These calculated values have been blurred a little, so none is exact.

The approximate r2SCAN+rVV10 work of separation for a tetragonal Hf3Si2(100)/orthorhombic PtSi(011) junction is 3.22 J/m².
Based on approximate r2SCAN+rVV10, the work of separation for a cubic ZrO2(111)/orthorhombic MgB7(001) junction is estimated at about 1.73 J/m².
If approximate r2SCAN+rVV10 is used for a pyrochlore Gd2Sn2O7(110)/rhombohedral SrZrN2(10-14) junction, the resulting work of separation is about 1.61 J/m².
This section concerns Sb(0001) deposited on Li3PO4(010) (lithiophosphate structure) (remark: this method failed a lab check: a work of adhesion's change between two substrates), whose work of separation in approximate r2SCAN+rVV10 is about 0.2 J/m².
In this work, the work of separation for Pnnm RuSb2(010) on Pnma TaVO5(100) at the approximate r2SCAN+rVV10 level is about 0.43 J/m².
